We used a machine-learned model to estimate what the named method would give for every value below; these are not calculations or measurements. Some random noise has been added.

At the ML-estimated HSE06 level, the sequential binding energy (energy with which the preformed neutral cluster holds one further neutral interstitial) for the defect in diamond-cubic Ge (Fd-3m) made by adding one Pt atom in an interstitial position to a vacancy decorated with three Sn on adjacent substitutional sites is 2.7 eV.
Entry for a complex of vanadium at an interstitial site and C on a lattice site in diamond-cubic Ge (Fd-3m): ML-estimated HSE06 binding energy of the complex (energy cost of separating the pair) for neutral pair from neutral constituents = 1.6 eV.
The value we adopt for the ML-estimated HSE06 binding energy E_b (neutral defects, positive = bound) of Cd on Ge's site next to Cd on Si's site in zinc-blende SiGe (F-43m, an ordered alloy) is 1.3 eV.
The ML-estimated HSE06 number for the binding energy (positive if they attract) (between neutral defects) of Bi on Si's site next to interstitial Ta in zinc-blende SiGe (F-43m, an ordered alloy) is -0.2 eV.
The table lists the ML-estimated HSE06 binding energy (positive means attraction) for neutral defects for a Hf–Cr defect pair (Hf_{i}–Cr_{Si}) in silicon (Si) as 2.7 eV.
This section concerns a dopant-vacancy complex of composition Sn3V in diamond-cubic Ge (Fd-3m) after capturing interstitial Mn (remark: all defects neutral), whose stepwise interstitial binding energy in ML-estimated HSE06 is 2.00 eV.
